Neural-network predictions for possibly hypothetical materials (not simulated directly):

When the AlGaN (87.5% Al)–zinc oxide heterointerface on a (0001) Mg0.125Zn0.875O substrate is calculated with ML-HSE06 with spin–orbit coupling, the predicted band gap of ZnO is 2.55 eV.